Zr6Ti3P2Ru4Au [Pmmm] / ML-r2SCAN meta-GGA / imaginary dielectric function ε2 (interband only) at 1.25 eV 34.6
BaEuLu4Se4S4 [Pnma] / ML-r2SCAN+U / Weiss constant θ 4 K
SrCdNi(PO4)2 [P-1] / ML-r2SCAN+U / magnetic energy difference ΔE = E_other − EFM (lowest-energy other order) -2 meV per magnetic atom
V9NbO25 [P-3c1] / ML-r2SCAN meta-GGA / SOC-corrected cohesive energy 5.90 eV per atom
Al3SbP2 [P-4m2], native P interstitial, under the most favorable growth conditions for the defect / ML-r2SCAN+rVV10 with HSE06 band edges (remark: further charges may be stable) / energy of formation for net charge +1 with the electron chemical potential at the VBM 2.79 eV
Sb3PIr4S4 [R3c] / ML-r2SCAN meta-GGA / maximum longitudinal piezoelectric strain coefficient 0.6 pC/N
BaCu2SnSe4 [I222] / ML-r2SCAN meta-GGA / r²SCAN energy gap without spin-orbit interaction 0.62 eV
Cu2SnAs [P6/mmm] / ML-r2SCAN+rVV10 / max. atomic moment 0.190 Bohr magnetons